Estimated by a model fitted to DFT

- zinc(0001) in contact with gallium oxide (0001) (corundum type): ML-estimated r2SCAN+rVV10 (remark: this method failed a lab check: a work of adhesion's change between two substrates) work of separation 1.15 J/m²
- orthorhombic yttrium monosilicide (010) on top of tetragonal bismuth oxyselenide (101): ML-estimated r2SCAN+rVV10 (remark: this method failed a lab check: work of separation) work of separation 1.41 J/m²
- Pm-3m NiAl(110) on P-3m1 TiTe2(0001): ML-estimated r2SCAN+rVV10 work of separation 0.77 J/m²
- yttrium(0001) in contact with C49-type hafnium disilicide (101): ML-estimated r2SCAN+rVV10 (remark: this method has passed no lab check, and failed one on pairs that react) work of separation 2.93 J/m²
- tetragonal VNi$_3$(101) on top of tetragonal tin(100): ML-estimated r2SCAN+rVV10 work of separation 3.41 J/m²
- P4/mmm PdHg(101) on R-3 MgTiO3(10-14): ML-estimated r2SCAN+rVV10 (remark: this method failed a lab check: work of separation) work of separation 0.67 J/m²
- hexagonal ThIr$_5$(10$\bar{1}$0) on top of cubic gold(111): ML-estimated r2SCAN+rVV10 work of separation 3.16 J/m²
- Fm-3m Ag(111) on P4/mbm Mo3B2(201): ML-estimated r2SCAN+rVV10 work of separation 2.6 J/m²